According to ML-r²SCAN, Mg$_{3}$Au$_{6}$Al (10$\bar{1}$) (No. 11) has a work function of 4.4 eV.